Estimates for ideal, clean interfaces

When TaN(10-10) (P-6m2) deposited on orthorhombic PdSi(011) is calculated with estimated r2SCAN+rVV10, the work of separation (WoS) is 1.5 J/m^2.
When orthorhombic BaPd(111) deposited on rhombohedral Sr2NBr(10-11) is calculated with estimated r2SCAN+rVV10 (remark: this method failed a lab check: work of separation), the work of separation (WoS) is 0.5 J/m^2.
We ran estimated r2SCAN+rVV10 on monoclinic NbTe2(10-1) deposited on rhombohedral NaScO2(10-14) (remark: this method failed a lab check: work of separation) and found that its work of separation (WoS) is 0.3 J/m^2.
We ran estimated r2SCAN+rVV10 on cubic MgSe(100) deposited on normal spinel MgIn2S4(100) and found that its work of separation (WoS) is 0.4 J/m^2.
We ran estimated r2SCAN+rVV10 on R-3m RbHoS2(0001) on P-3m1 Mg3Sb2(0001) and found that its work of separation (WoS) is 0.5 J/m^2.
We ran estimated r2SCAN+rVV10 on hexagonal LaCu2(10-11) deposited on orthorhombic ScAlN2(010) [wurtzite (10-10)] (remark: this method failed a lab check: work of separation) and found that its work of separation (WoS) is 1.8 J/m^2.
When cubic FeRh(100) deposited on orthorhombic Pt2Ge3(100) is calculated with estimated r2SCAN+rVV10, the work of separation (WoS) is 3.5 J/m^2.
We ran estimated r2SCAN+rVV10 on a La(001) coating on MoB2(01−12) (rhombohedral MoB2 structure) (remark: this method has passed no lab check, and failed one on pairs that react) and found that its interfacial cleavage energy is 3.1 J/m^2.